{"formula": "Si₀.₇Al₀.₂Ba₀.₁O₀.₈₃N₀.₆₅ glass", "xc": "ML-r2SCAN+rVV10", "remark": "a learned potential made the glass", "density [g/cm³]": 3.16}